Output of a DFT surrogate for materials that may not exist (not calculations):

| Crystal | Symmetry | Case | Functional | Remark | Result |
|---|---|---|---|---|---|
| amorphous (La0.74Al0.26)2O3 | - | - | ML-r²SCAN | a learned potential made the glass | static dielectric constant ε0 22 |
| HfSiO4(100) covered by Ta(110) | - | - | ML-r2SCAN+rVV10 with HSE06 band edges | - | barrier height ΦBn 2.4 eV |
| monoclinic ZrSi2O6 | C2/c | - | ML-r²SCAN | without LO-TO splitting | highest optical phonon frequency at Γ 1108 cm-1 |
| Hf7Co10 | Cmce | - | ML-r²SCAN | - | estimated band gap Eg 0.0 eV |
| amorphous Zr-La-Al-O (cation ratio Zr:La:Al = 56:26:18) | - | - | ML-r2SCAN with HSE06's shift | a learned potential made the glass; this method failed a lab check | estimated Tauc optical gap 5.3 eV |
| orthorhombic PbSrO3 | Imma | O self-interstitial | ML-DD-RSH-CAM | further charges may be stable | (0/-) level relative to the valence band maximum 2.2 eV |
| Fm-3m Au(100)/Immm LiC(101) interface | - | - | ML-r2SCAN+rVV10 with HSE06 band edges | this method failed a lab check | barrier height ΦBn 1.5 eV |
| R-3m RbNdS2(10-14)/P-1 CaGe2O5(10-1) heterojunction | - | - | ML-r2SCAN+rVV10 with HSE06 band edges | 4f levels left out | valence band offset Ev(RbNdS2) − Ev(CaGe2O5) 1.6 eV |
| Sr2CaIn2As4 | C2/m | at 300 K | ML-r2SCAN+rVV10 | - | κL (isotopically pure) 1.5 W/m·K |
| tetragonal Cr4InZn3Sr2 | P-4m2 | - | ML-r²SCAN | - | plasma frequency 2.7 eV |
| LaAl0.25Sc0.75O3/KTa0.25Nb0.75O3 heterostructure, pseudomorphic on LSAT(001) | - | - | an ML model of a dielectric-dependent hybrid + SOC | this method failed a lab check | valence band offset Ev(LaAl0.25Sc0.75O3) − Ev(KTa0.25Nb0.75O3) 0.2 eV |
| orthorhombic Zn2Li3SbO6 | Cmc2_1 | - | ML-r²SCAN | without LO-TO splitting | highest optical phonon frequency at Γ 680 cm-1 |
| monoclinic Nb2Sr5O10 | P2/m | - | ML-r²SCAN | - | static εr 28 |
| bilayer GeP2S6 | - | - | ML-r2SCAN+rVV10 | this method failed a lab check | separation work 0.26 J m⁻² |
| amorphous boron-carbon-nitrogen (50 at.% B, 13 at.% C and 37 at.% N, ρ = 2.855 g/cm³) | - | - | ML-r2SCAN+rVV10 | a learned potential made the glass | energy of formation from the elements -0.6 eV/atom |
| amorphous indium-germanium-selenium (30 at.% In, 5 at.% Ge and 65 at.% Se) | - | - | ML-r2SCAN with HSE06's shift | a learned potential made the glass; this method failed a lab check | estimated Tauc optical gap 1.4 eV |
| In2SbP | I-42d | interstitial P | ML-HSE | further charges may be stable | (+/0) level relative to the valence band maximum 0.5 eV |
| tetragonal AuCr4V5 | P4/mmm | - | ML-r²SCAN | - | modulus of rigidity (G) 58 GPa |
| trigonal Ni2TeO6 | P312 | - | ML-r²SCAN | - | hole mass 6 m_e |
| C5H16NO5As | P-1 | - | ML-HSE | - | estimated band gap Eg 6.8 eV |
| CaPb3/BP(110) | - | - | ML-r²SCAN | - | interfacial energy per unit area (γ_int) 1.2 J m⁻² |
| P4_2/nmc HgI2(001)/Pm-3m KMgF3(100) heterojunction | - | - | ML-r2SCAN+rVV10 with HSE06 band edges | - | valence band offset Ev(HgI2) − Ev(KMgF3) 2.9 eV |
| orthorhombic ThEu2H8 | Immm | - | ML-r²SCAN | - | bulk modulus B0 62 GPa |
| cubic LaBa2AsO6(111) surface | Fm-3m | - | ML-r²SCAN | - | surface energy γ 1.2 J m⁻² |